Estimated by a model fitted to DFT

| Crystal | Space group | Case | Theory | Remark | Result |
|---|---|---|---|---|---|
| α-Al2O3 | R-3c | Be_Al-C_Al pair | estimated HSE06 | shallow levels aren't counted | ε(+1/0) referenced to the valence band edge 1.28 eV |
| GaAs | F-43m | I_As–V_As pair [+3], zinc-blende | estimated HSE06 | - | long-range migration barrier 2.6 eV |
| bixbyite In2O3 | - | Be replacing an In atom paired with an extra, interstitial F atom | estimated HSE06 | shallow levels aren't counted | -1/-2 charge-state transition energy above the VBM 1.95 eV |
| monoclinic HfO2 | - | Lu_Hf-Sn_Hf pair | estimated HSE06 | - | pair binding energy (Lu_Hf(-1) + Sn_Hf(-2) → Lu_Hf–Sn_Hf(-3)) -0.32 eV |
| 4H-SiC | - | Pd in place of one C atom beside Ga on the Si site | estimated HSE06 | - | binding energy of the pair in charge state -1 0.34 eV |
| α-quartz SiO2 | - | 1NN complex of substitutional N on the O site with a single Si interstitial | surrogate HSE06 | - | binding energy (positive if they attract) (N_O(-1) + Si_i(+2) → N_O–Si_i(+1)) 4.51 eV |
| rutile SnO2 | - | interstitial Ge atoms [+2] | ML-HSE06 | - | kinetic barrier to long-range diffusion 0.72 eV |
| germanium | - | first-neighbour pair formed by an empty Ge lattice site and substitutional La on the Ge site | ML-estimated HSE06 | shallow levels aren't counted | transition level for -2/-3 relative to the VBM 0.69 eV |